ML estimates for possibly hypothetical materials (not calculations)

[ML-DFT (r2SCAN)] (001) Sc₅Zr₂P₁₃ surface (Pm, No. 6): E_surf = 1.01 J m⁻²